Machine-learning estimates, not calculations

NiMnSb(100)/Cu(111) stack by estimated r2SCAN+rVV10 → interfacial work of separation 2.72 J/m²
Pm-3m Pd3Sn(111) on Fm-3m Cu(111) by estimated r2SCAN+rVV10 → interfacial work of separation 2.97 J/m²
Fm-3m Au(111) on R-3m CuGaO2(01-12) by estimated r2SCAN+rVV10 (remark: this method failed a lab check: work of separation) → interfacial work of separation 1 J/m²
Ca(110)/trigonal SiO₂(011̄1) stack by estimated r2SCAN+rVV10 (remark: this method failed a lab check: work of separation) → interfacial work of separation 2.36 J/m²
Ru₅Si₃(010)/rhombohedral LaAlO₃(011̄2) stack by estimated r2SCAN+rVV10 (remark: this method failed a lab check: work of separation) → interfacial work of separation 1.49 J/m²
YNi₂(100)/Ir(111) stack by estimated r2SCAN+rVV10 → interfacial work of separation 4.38 J/m²
Hf₃Ge₂(110)/Li(110) stack by estimated r2SCAN+rVV10 → interfacial work of separation 2.12 J/m²
La₃TaO₇(100)/Cu₃VS₄(100) stack by estimated r2SCAN+rVV10 → interfacial work of separation 1.31 J/m²